Crystal; Symmetry; Theory; Maximum k_t² [%]
SrZrGe3O9; P-6c2, hexagonal; ML-r2SCAN; 0.00
ZnGa2SiN4; I-42m; ML-r2SCAN; 0.65
MgCdNi2O4; I-42m; ML-r2SCAN; 3.81
CaSc2P2O7; R32, rhombohedral; ML-r2SCAN; 0.38
BaHfGe3O9; P-6c2, hexagonal; ML-r2SCAN; 0.00
Au3TeS3; R3c; ML-r2SCAN; 5.44
NaSnBO4; I-4, tetragonal; ML-r2SCAN; 4.14
MnZrMoO6; P42nm; ML-r2SCAN+U and HSE06; 0.27
Ge3P4; I-43d; ML-r2SCAN; 0.45
CuGaMgSe4; I-4, tetragonal; ML-r2SCAN; 0.66
BaCdMo2O8; I-4m2; ML-r2SCAN; 0.26
Cu6Hg3Ge4Te6S7; Pca2_1, orthorhombic; ML-r2SCAN+rVV10 and r2SCAN; 0.32
CaGa2As2O7; R32, rhombohedral; ML-r2SCAN; 0.08
Ca3Mg3Si3As3P7; Cc, monoclinic; ML-r2SCAN+rVV10 and r2SCAN; 0.69
Tl5Ag2Bi5Se16; F-43m; ML-r2SCAN+rVV10 and r2SCAN; 0.24
Rb3As3P2Pd3Se2S12; P3; ML-r2SCAN; 2.45
Y3AlVSe7; P-6m2, hexagonal; ML-r2SCAN and HSE06; 3.34
Ca2MgAs2; Cmc21; ML-r2SCAN; 3.82
Sr2MgPAs; Cmc2_1, orthorhombic; ML-r2SCAN+rVV10 and r2SCAN; 1.66
CaSrCu2O4; Amm2, orthorhombic; ML-r2SCAN and HSE06; 1.11
Ba2Ca2SbAsO; I4mm, tetragonal; ML-r2SCAN+rVV10 and r2SCAN; 1.52
BSb; F-43m; ML-r2SCAN; 0.14
AlCr2VO6; R3; ML-r2SCAN and HSE06; 0.39
MgRh2S4; R3m, rhombohedral; ML-r2SCAN+rVV10 and r2SCAN; 0.37